Surrogate-model predictions

With ML-HSE06, we obtain for an interstitial N atom directly beside substitutional In on the Si site in diamond cubic Si (Fd-3m) (remark: shallow levels aren't counted) a transition level below conduction band (0/-1) of 0.02 eV.
Calculations on a single Ni atom replacing Al as a nearest neighbour of the P-on-Al substitution in wurtzite AlN with ML-estimated HSE06 (remark: shallow levels aren't counted) yield a distance of the +2/+1 level below the conduction band of 5.24 eV.